Predictions of a model fitted to DFT for materials that may not exist (not calculations):

When monoclinic Th₂PtSe₅ [C2/c, #15] is calculated with ML-r2SCAN, the minimum phonon thermal conductivity is 0.477 W/m·K.